Neural-network predictions (not simulated directly).

Formula  Space group  Case  Theory  Remark  Result
cubic TiN(100) with a cubic AlP(100) overlayer  -  -  ML-r2SCAN+rVV10  this method failed a lab check  work of separation 1.46 J m-2
Ge3 La2 Rh4  Cmce, No. 64  (021) surface plane  ML-r²SCAN  -  work function 3.08 eV
O16 Pd7 Rh15 Si7  P3m1, No. 156  -  ML-r²SCAN  -  ΔEf -1.25 eV/atom
CuF2·2H2O  C2/m  -  ML-r2SCAN+rVV10  -  electron effective mass m* 22.6 m₀
Cs2 Gd1 La1 O4  P-3m1, No. 164  (10-11) surface plane  ML-r²SCAN  -  ionisation energy 2.89 eV
Ir1 Pd7 Sn2  P4/mnc, No. 128  (113) surface plane  ML-r²SCAN  -  γ_surf 1.45 J m-2
P-Te-Zr-O glass (cation ratio P:Te:Zr = 53:31:16)  -  -  ML-r2SCAN+rVV10  a learned potential made the glass  modulus of elasticity 56 GPa
Au2 Bi1 C4 Nb4 Sn1 Ti4  Ama2, No. 40  -  ML-r²SCAN  -  plasma energy 2.76 eV
F3 Y1  P63/m, No. 176  point defect H_i  ML-HSE  further charges may be stable  ε(+1/0) − Ev 6.85 eV
Ag3 Cs1 Se3 Tl2  Pnma, No. 62  (121) surface plane  ML-r2SCAN+rVV10  -  γ_surf 0.42 J m-2
GaNbO4  I41md  at 300 K  ML-r2SCAN+U  -  phonon thermal conductivity of the isotopically pure crystal 4.6 W/(m K)
Pbcn CaNb2O6(010) on P4/nmm LiOH(001)  -  -  ML-r2SCAN+rVV10 with HSE06 band edges  -  valence band offset Ev(CaNb2O6) − Ev(LiOH) -0.10 eV
Mo5Si3 on c-BN(001)  -  -  ML-r²SCAN  -  interface energy 4.41 J m-2
F2 Zn1  P42/mnm, No. 136  point defect Fe_Zn  ML-r2SCAN with HSE06 band edges  further charges may be stable  ε(0/-1) − Ev 6.36 eV
monoclinic TiO(20-1)/cubic Sc2O3(110) interface  -  -  ML-r2SCAN+rVV10 with HSE06 band edges  this method failed a lab check  Schottky barrier Φn 1.05 eV
Bi5 La2 Sb1  Cmmm, No. 65  -  ML-r2SCAN+rVV10  -  plasma energy 5.65 eV